About these data: all values are estimated by a machine-learned model of the named method and are neither calculated nor measured. Some random noise has been added.

In the case of Ge on Sc's site next to interstitial Au in cubic Sc2O3 (Ia-3), the association energy (positive if bound) for neutral defects from ML-HSE06 is about 3.1 eV.
What does ML-r²SCAN give for the relaxed work of adhesion of W(110) on N-terminated tungsten carbide-structured TaN(10-12) with 1.1e15 F atoms per square centimetre where the two meet (remark: not checked against measurements)? 0.59 J m⁻².
As for the complex formed by Zn at an interstitial site and Ru incorporated on the Ge sublattice in zinc-blende GeSi (an ordered alloy), the binding energy of the complex for neutral pair from neutral constituents (isolated defects minus complex) with ML-HSE06 comes out at 1.8 eV.
If ML-r2SCAN+rVV10 is used for SnO2(101) coated with Au(111), with B at 12.0 atoms per nm² at the boundary (remark: this method failed a lab check: a work of adhesion's change between two substrates), the resulting separation energy per unit area (after relaxation, impurity kept on the side that minimizes the energy) is 1.4 J m⁻².
With the ML-HSE06 functional, the association energy (neutral pair from neutral constituents, energy cost of separating the pair) for a pair made of interstitial Al and W at an interstitial site in rhombohedral LaAlO3 works out to about 1.69 eV.
The ML-r²SCAN number for the interface segregation energy of an extra Mn atom between lattice sites sitting between the Ni2Si film and the Ge(110) surface (remark: an idealized interface) is -2.81 eV.
Turning to the chlorine-tantalum pair (Cl_N–Ta_i) in zinc blende boron nitride, the ML-HSE06 binding energy Eb (neutral pair from neutral constituents, positive = bound) amounts to 1.0 eV.
Question: For CoAl(110)/Mo-terminated Mo3Si(001) with Si at a dose of 1.1e15 cm^-2 between film and substrate (remark: this method has passed no lab check, and failed one on pairs that react), what is the relaxed interfacial work of separation in ML-r2SCAN+rVV10? Answer: 3.6 J m⁻².
We consider C on Si's site next to Sn on Si's site in diamond cubic Si (Fd-3m), for which the ML-HSE06 pairing energy (positive = bound) for neutral pair from neutral constituents is 0.3 eV.
Evaluating the binding energy (positive if they attract) (between neutral defects) for a cobalt-on-hafnium substitution neighboring the vanadium interstitial in monoclinic hafnium(IV) oxide with ML-HSE06 gives 6.6 eV.
We report the ML-r²SCAN solute segregation energy (energy with the dopant at its preferred interface site less that with it in the semiconductor) for a substitutional Be atom in the interfacial region of NiGe (MnP type)/SiGe(110) (remark: an idealized interface) as -0.73 eV.
